NH4V3O7 (P21)
functional: ML-r2SCAN+U
B0: 65 GPa

film of GeAsSe(001) (Pnna) on RbAlF4(001) (P4/mbm), coincidence cell 2
functional: ML-r2SCAN+rVV10
remark: this method failed a lab check
work of separation: 0.14 J m⁻²

AgMgAsO4 (Pnma), Ag_Mg
functional: ML-DFT-HSE06
remark: further charges may be stable
(+1/0) charge transition level above the VBM: 0.01 eV

Pm-3m NiAl(110) on P63/mmc MnTe(0001)
functional: ML-r2SCAN+rVV10 with HSE06 band edges
remark: this method failed a lab check
n-type barrier height: 0.87 eV